ML estimates for possibly hypothetical materials

With ML-HSE06, we obtain for the point defect Sn$_{K}$ in K$_3$PaSn$_2$O$_6$ in P$\bar{3}$m1, no. 164 (remark: further charges may be stable) a trap level E$_t$ − E$_v$ (1−/0) of 2.45 eV.
With ML-HSE06, we obtain for N on O's site in Rb2Tl2V2O7 in P-3m1 (remark: further charges may be stable) a trap level E$_t$ − E$_v$ (1−/0) of 1.57 eV.
Calculations on W on Ta's site in SnTa2O6 in C2/c with ML-DD-RSH-CAM (remark: further charges may be stable) yield a trap level E$_t$ − E$_v$ (1−/0) of 2.30 eV.
Calculations on the point defect P$_{O}$ in TiSn$_7$O$_{16}$ in Immm, no. 71 with ML-r2SCAN with HSE06 band edges (remark: further charges may be stable) yield a trap level E$_t$ − E$_v$ (1−/0) of 2.92 eV.
Calculations on the point defect v$_{Hg}$ in Na$_2$HgSnS$_4$ in R3m, no. 160 with ML-HSE06 (remark: further charges may be stable) yield a trap level E$_t$ − E$_v$ (1−/0) of 0.81 eV.
With ML-HSE06, we obtain for Mn on Ir's site in SrGeIrO6 in P-31c (remark: further charges may be stable) a trap level E$_t$ − E$_v$ (1−/0) of 0.83 eV.
Calculations on Mg on Ga's site in Ga2SbAs in I-42d with ML-DD-RSH-CAM (remark: further charges may be stable) yield a trap level E$_t$ − E$_v$ (1−/0) of 0.00 eV.
Calculations on the point defect N$_{O}$ in BaZn(BO$_3$)F in P$\bar{6}$, no. 174 with ML-r2SCAN with HSE06 band edges (remark: further charges may be stable) yield a trap level E$_t$ − E$_v$ (1−/0) of 2.75 eV.
With ML-HSE06, we obtain for the point defect Mg$_{Y}$ in NdY$_3$S$_6$ in C2/m, no. 12 (remark: further charges may be stable; 4f levels left out) a trap level E$_t$ − E$_v$ (1−/0) of 0.35 eV.
With ML-DD-RSH-CAM, we obtain for the point defect Sb$_{i}$ in Na$_6$Ag$_2$Sb$_4$As$_3$PO$_{24}$ in P$\bar{1}$, no. 2 (remark: further charges may be stable) a trap level E$_t$ − E$_v$ (1−/0) of 4.21 eV.
Calculations on the point defect As$_{P}$ in Mg$_4$GeP$_4$ in P4$_2$/nmc, no. 137 with ML-r2SCAN with HSE06 band edges (remark: further charges may be stable) yield a trap level E$_t$ − E$_v$ (1−/0) of 1.45 eV.
Calculations on the point defect Cl$_{S}$ in Zn$_3$SeS$_2$ in Cc, no. 9 with ML-r2SCAN with HSE06 band edges (remark: further charges may be stable) yield a trap level E$_t$ − E$_v$ (1−/0) of 2.95 eV.
With ML-HSE06, we obtain for F on S's site in SnSeS in C2/m (remark: further charges may be stable) a trap level E$_t$ − E$_v$ (1−/0) of 1.48 eV.
With ML-HSE06, we obtain for Cu on Mg's site in Mg2InSbN4 in Pmn21 (remark: further charges may be stable) a trap level E$_t$ − E$_v$ (1−/0) of 1.75 eV.
Calculations on interstitial H in AlF3 in Cmcm with ML-HSE06 (remark: further charges may be stable) yield a trap level E$_t$ − E$_v$ (1−/0) of 7.59 eV.
With ML-r2SCAN with HSE06 band edges, we obtain for the point defect Pd$_{Si}$ in C2S (Ca$_2$SiO$_4$) in Pnma, no. 62 (remark: further charges may be stable) a trap level E$_t$ − E$_v$ (1−/0) of 3.04 eV.
Calculations on the point defect v$_{S}$ in ordered GaFeSe$_{0.5}$S$_{2.5}$ in Cm, no. 8 with ML-HSE06 (remark: further charges may be stable) yield a trap level E$_t$ − E$_v$ (1−/0) of 1.37 eV.
With ML-DD-RSH-CAM, we obtain for the point defect Te$_{Zn}$ in zinc tetraphosphide (ZnP$_4$) in P2$_1$/c, no. 14 (remark: further charges may be stable) a trap level E$_t$ − E$_v$ (1−/0) of 0.67 eV.
Calculations on the point defect Ge$_{N}$ in BaGe$_7$N$_{10}$ in Pc, no. 7 with ML-r2SCAN with HSE06 band edges (remark: further charges may be stable) yield a trap level E$_t$ − E$_v$ (1−/0) of 2.39 eV.
Calculations on the point defect v$_{Ge}$ in ordered Sn$_{0.5}$Ge$_{0.5}$F$_2$ in P2$_1$2$_1$2$_1$, no. 19 with ML-r2SCAN with HSE06 band edges (remark: further charges may be stable) yield a trap level E$_t$ − E$_v$ (1−/0) of 1.28 eV.
Calculations on N on Ge's site in CdGeN2 in Pna21 with ML-r2SCAN with HSE06 band edges (remark: further charges may be stable) yield a trap level E$_t$ − E$_v$ (1−/0) of 2.27 eV.
With ML-DD-RSH-CAM, we obtain for V on Y's site in GdYV2Se4O16 in P-1 (remark: further charges may be stable) a trap level E$_t$ − E$_v$ (1−/0) of 2.88 eV.
With ML-r2SCAN with HSE06 band edges, we obtain for the point defect Va$_{O}$ in LaV$_2$O$_6$(BrO$_3$) in Pbcm, no. 57 (remark: further charges may be stable) a trap level E$_t$ − E$_v$ (1−/0) of 3.02 eV.
With ML-HSE06, we obtain for the point defect Sn$_{As}$ in strontium arsenide (Sr$_3$As$_2$) in C2/c, no. 15 (remark: further charges may be stable) a trap level E$_t$ − E$_v$ (1−/0) of 0.76 eV.